Machine-learning estimates, not calculations

With ML-predicted r2SCAN+rVV10, we obtain for Pm-3m VTc(110) on R-3m CdCN2(11-20) (remark: this method failed a lab check: work of separation) a work of separation of 2.04 J/m². Calculations on Pm-3m HoRh(110) on a Pnma Ca2Ge(001) substrate with ML-predicted r2SCAN+rVV10 (remark: this method failed a lab check: work of separation) yield a work of separation of 1.47 J/m². Calculations on P-4m2 HgCdTe2(001) [zincblende (100)] on I-42d CuInS2(110) with ML-predicted r2SCAN+rVV10 yield a work of separation of 0.33 J/m². With ML-predicted r2SCAN+rVV10, we obtain for P42/mnm IrO2(100) on an I4/mmm In(110) substrate a work of separation of 2.47 J/m². With ML-predicted r2SCAN+rVV10, we obtain for I41md TaAs(101) on a P6/mmm MgB2(0001) substrate a work of separation of 3.69 J/m². Calculations on Pmn21 TaIrTe4(001) on a Pbam Ru5Si3(110) substrate with ML-predicted r2SCAN+rVV10 yield a work of separation of 1.52 J/m². Calculations on Pnma IrGe(011) on P63/mmc Zn(0001) with ML-predicted r2SCAN+rVV10 yield a work of separation of 1.92 J/m². Calculations on I4/mmm Cs2HgO2(001) on a Pnma Cs2S(001) substrate with ML-predicted r2SCAN+rVV10 yield a work of separation of 0.35 J/m². Calculations on P63/mmc Na3P(0001) on P-3m1 BaMg2Sb2(0001) with ML-predicted r2SCAN+rVV10 yield a work of separation of 1.27 J/m². Calculations on P21212 Pd7Se4(010) on a Pbcn W2C(010) substrate with ML-predicted r2SCAN+rVV10 yield a work of separation of 3.65 J/m². Calculations on Fm-3m CoSi2(111) on an Im-3m Fe(110) substrate with ML-predicted r2SCAN+rVV10 yield a work of separation of 4.22 J/m². Calculations on the interface between Ru(0001) and rhombohedral oxyfluoride-structured YOF(0001) with ML-predicted r2SCAN+rVV10 (remark: this method failed a lab check: a work of adhesion's change between two substrates) yield a work of separation of 0.65 J/m². With ML-predicted r2SCAN+rVV10, we obtain for Pnma MoO3(100) on a Cmm2 V2MoO8(010) substrate a work of separation of 0.51 J/m². With ML-predicted r2SCAN+rVV10, we obtain for Im-3m Nb(110) on a Pnma PtGe(001) substrate a work of separation of 3.65 J/m². With ML-predicted r2SCAN+rVV10, we obtain for P4/nmm CaHCl(001) on a Pnma BiCuS2(001) substrate a work of separation of 0.29 J/m². With ML-predicted r2SCAN+rVV10, we obtain for R-3m Ba2PCl(10-14) on a Fm-3m RbH(100) substrate a work of separation of 0.41 J/m². Calculations on P63/mmc Mo2GaC(0001) on a P-4m2 Ga2AsP(100) [zincblende (110)] substrate with ML-predicted r2SCAN+rVV10 (remark: this method failed a lab check: work of separation) yield a work of separation of 3.26 J/m². With ML-predicted r2SCAN+rVV10, we obtain for P42/mnm TiO2(100) on a R-3c LaAlO3(10-14) substrate a work of separation of 2.39 J/m². With ML-predicted r2SCAN+rVV10, we obtain for Fm-3m Rh(111) on Fddd RuAl2(001) (remark: this method failed a lab check: work of separation) a work of separation of 5 J/m². With ML-predicted r2SCAN+rVV10, we obtain for F-43m GaAs(110) on Fm-3m Cs2PtCl6(110) a work of separation of 0.26 J/m². With ML-predicted r2SCAN+rVV10, we obtain for Pnma PdSi(101) on P-3m1 Sc2C(10-10) a work of separation of 2.16 J/m². With ML-predicted r2SCAN+rVV10, we obtain for I4/mcm Mo2B(001) on a Pm-3m KMgF3(110) substrate (remark: this method failed a lab check: work of separation) a work of separation of 0.71 J/m². With ML-predicted r2SCAN+rVV10, we obtain for P-3m1 NiTe2(0001) on P-1 Bi4O7(010) (remark: this method failed a lab check: work of separation) a work of separation of 0.28 J/m². Calculations on Fm-3m ScSb(100) on a P4/mmm TiAl(101) substrate with ML-predicted r2SCAN+rVV10 yield a work of separation of 2.03 J/m².